Estimated by a model fitted to DFT

{"formula": "Cmce P(010) on F-43m InSb(100)", "xc": "surrogate r2SCAN+rVV10", "work of separation [J m⁻²]": 0.37}
{"formula": "Fm-3m ScS(100) on C2/m Hf2Te(001)", "xc": "surrogate r2SCAN+rVV10", "work of separation [J m⁻²]": 1.08}
{"formula": "MgCN₂(01-12) deposited on SnO₂(100)", "xc": "surrogate r2SCAN+rVV10", "work of separation [J m⁻²]": 0.62}
{"formula": "Ir₄Si₅(001) deposited on ZrSi(010)", "xc": "surrogate r2SCAN+rVV10", "work of separation [J m⁻²]": 3.19}
{"formula": "C2/m SrBi2O4(100) on Ama2 Sr2SnS4(100)", "xc": "surrogate r2SCAN+rVV10", "work of separation [J m⁻²]": 0.38}
{"formula": "CoSi₂(111) deposited on Ho(10-11)", "xc": "surrogate r2SCAN+rVV10", "work of separation [J m⁻²]": 3.74}
{"formula": "cubic HfO₂(111) deposited on NaInSe₂(01-12)", "xc": "surrogate r2SCAN+rVV10", "work of separation [J m⁻²]": 0.26}
{"formula": "CuAl(001) deposited on SrTl(111)", "xc": "surrogate r2SCAN+rVV10", "work of separation [J m⁻²]": 1.94}
{"formula": "Al₃Sc(111)/corundum-structured Al₂O₃(01−12) interface", "xc": "surrogate r2SCAN+rVV10", "remark": "this method failed a lab check: a work of adhesion's change between two substrates", "work of separation [J m⁻²]": 1.28}
{"formula": "P4/mmm NbIr(110) on P42/nmc HfO2(100)", "xc": "surrogate r2SCAN+rVV10", "remark": "this method failed a lab check: work of separation", "work of separation [J m⁻²]": 2.32}
{"formula": "SrMg₂Sb₂(0001) deposited on Sr₄P₂O(101)", "xc": "surrogate r2SCAN+rVV10", "work of separation [J m⁻²]": 1.07}
{"formula": "Ta₄N₅(100) deposited on Ti₅Al₂C₃(0001)", "xc": "surrogate r2SCAN+rVV10", "work of separation [J m⁻²]": 4.26}
{"formula": "Ti₈Se₃(001) deposited on CuAu(001)", "xc": "surrogate r2SCAN+rVV10", "work of separation [J m⁻²]": 2.98}
{"formula": "LiO(0001) deposited on Sc₂O₂S(0001)", "xc": "surrogate r2SCAN+rVV10", "work of separation [J m⁻²]": 0.79}
{"formula": "Ta(111) deposited on WSi₂(001)", "xc": "surrogate r2SCAN+rVV10", "work of separation [J m⁻²]": 4.88}
{"formula": "LaZn₅(0001) deposited on Ni(100)", "xc": "surrogate r2SCAN+rVV10", "work of separation [J m⁻²]": 3.78}
{"formula": "Ni₂Si(001) deposited on Na(100)", "xc": "surrogate r2SCAN+rVV10", "work of separation [J m⁻²]": 1.56}
{"formula": "SrPd₅(0001) deposited on Bi₂MoO₆(120)", "xc": "surrogate r2SCAN+rVV10", "remark": "this method failed a lab check: work of separation", "work of separation [J m⁻²]": 1.43}
{"formula": "Tl(0001)/HfSi₂(101) interface", "xc": "surrogate r2SCAN+rVV10", "remark": "this method has passed no lab check, and failed one on pairs that react", "work of separation [J m⁻²]": 1.31}
{"formula": "TaGe₂(10-10) deposited on Pd₂B(110)", "xc": "surrogate r2SCAN+rVV10", "work of separation [J m⁻²]": 3.02}
{"formula": "RhSi(111) deposited on K₂O(111)", "xc": "surrogate r2SCAN+rVV10", "remark": "this method failed a lab check: work of separation", "work of separation [J m⁻²]": 0.74}
{"formula": "Rh(110) deposited on InGaP₂(100) [zincblende (110)]", "xc": "surrogate r2SCAN+rVV10", "remark": "this method failed a lab check: work of separation", "work of separation [J m⁻²]": 3.37}
{"formula": "Zr₃GeO₈(001) deposited on BaSiF₆(10-10)", "xc": "surrogate r2SCAN+rVV10", "work of separation [J m⁻²]": 0.53}
{"formula": "P6/mmm YSi2(11-20) on P4/mmm NbRu(101)", "xc": "surrogate r2SCAN+rVV10", "work of separation [J m⁻²]": 3.12}
{"formula": "P41212 SiO2(100) on Fm-3m BaTe(100)", "xc": "surrogate r2SCAN+rVV10", "work of separation [J m⁻²]": 1.73}
{"formula": "bcc W(110) deposited on Pt(100)", "xc": "surrogate r2SCAN+rVV10", "work of separation [J m⁻²]": 5.9}
{"formula": "Ti₂C(111) deposited on Pb₃O₄(110)", "xc": "surrogate r2SCAN+rVV10", "remark": "this method failed a lab check: work of separation", "work of separation [J m⁻²]": 5.38}
{"formula": "La₂TiO₅(100) deposited on KZnF₃(110)", "xc": "surrogate r2SCAN+rVV10", "work of separation [J m⁻²]": 1.59}
{"formula": "Ag(001)/Li₃PO₄(010) interface", "xc": "surrogate r2SCAN+rVV10", "remark": "this method failed a lab check: a work of adhesion's change between two substrates", "work of separation [J m⁻²]": 0.53}
{"formula": "Pd₃Te₂(010) deposited on Ge(110)", "xc": "surrogate r2SCAN+rVV10", "remark": "this method failed a lab check: work of separation", "work of separation [J m⁻²]": 1.83}
{"formula": "Sr(0001) deposited on LuRh₂(110)", "xc": "surrogate r2SCAN+rVV10", "work of separation [J m⁻²]": 2.58}
{"formula": "Ag(111)/HfSi(210) interface", "xc": "surrogate r2SCAN+rVV10", "remark": "this method has passed no lab check, and failed one on pairs that react", "work of separation [J m⁻²]": 2.2}